Estimates for ideal, clean interfaces

When Pm-3n W(100) on Pm-3n Nb3Pt(110) is calculated with ML-predicted r²SCAN+rVV10, the work of separation is 5.41 J m-2.

We ran ML-predicted r²SCAN+rVV10 on Os(0001)/V-ended V₃Si(111) (remark: this method has passed no lab check, and failed one on pairs that react) and found that its work of separation is 5.28 J m-2.